# Machine-learning estimates for real and hypothetical materials (not calculations)

the LaAl0.25Y0.75O3/LaAl0.5Lu0.5O3 interface, (001) orientation, at the in-plane lattice constant of NdGaO3 was studied in an ML model of a dielectric-dependent hybrid with spin–orbit coupling (remark: this method failed a lab check), where its conduction band discontinuity ΔE_c (positive if higher in LaAl0.5Lu0.5O3) equals -0.10 eV.

Within an ML model of a dielectric-dependent hybrid with spin–orbit coupling, the LaScS3/Sr0.5Ca0.5HfO3 interface, (001) orientation, at the in-plane lattice constant of SrTiO3 (remark: this method failed a lab check) is found to have a conduction band discontinuity ΔE_c (positive if higher in Sr0.5Ca0.5HfO3) of 0.88 eV.

Ca0.5Pb0.5Zr0.75Ti0.25O3/PbHfO3 on SrSn0.5Ti0.5O3(001) was studied in an ML model of a dielectric-dependent hybrid with spin–orbit coupling (remark: this method failed a lab check), where its conduction band discontinuity ΔE_c (positive if higher in PbHfO3) equals -0.33 eV.

the β-Al0.25In0.5Ga1.25O3/β-AlIn0.5Ga0.5O3 interface, (001) orientation, at the in-plane lattice constant of β-Al0.5Ga1.5O3 was studied in an ML model of a dielectric-dependent hybrid with spin–orbit coupling (remark: this method failed a lab check), where its conduction band discontinuity ΔE_c (positive if higher in β-AlIn0.5Ga0.5O3) equals 0.32 eV.

the La0.5Y0.5Ga0.25Sc0.75O3/Ba0.5Sr0.5TiO3 interface, (001) orientation, at the in-plane lattice constant of NdGaO3 was studied in an ML model of a dielectric-dependent hybrid with spin–orbit coupling (remark: this method failed a lab check), where its conduction band discontinuity ΔE_c (positive if higher in Ba0.5Sr0.5TiO3) equals -3.00 eV.

Within an ML model of a dielectric-dependent hybrid with spin–orbit coupling, the Y0.5Bi0.5Sc0.75Lu0.25O3/BaTiO3 interface, (001) orientation, at the in-plane lattice constant of Ba0.5Pb0.5TiO3 (remark: this method failed a lab check) is found to have a conduction band discontinuity ΔE_c (positive if higher in BaTiO3) of -1.78 eV.

Within an ML model of a dielectric-dependent hybrid with spin–orbit coupling, the β-Al0.75In0.5Ga0.75O3/β-Ga2O3 interface, (010) orientation, at the in-plane lattice constant of β-Al0.25Ga1.75O3 (remark: this method failed a lab check) is found to have a conduction band discontinuity ΔE_c (positive if higher in β-Ga2O3) of 0.07 eV.

Within an ML model of a dielectric-dependent hybrid with spin–orbit coupling, the β-AlGaO3/β-Al0.25In0.25Ga1.5O3 interface, (010) orientation, at the in-plane lattice constant of β-Al0.25Ga1.75O3 (remark: this method failed a lab check) is found to have a conduction band discontinuity ΔE_c (positive if higher in β-Al0.25In0.25Ga1.5O3) of -1.13 eV.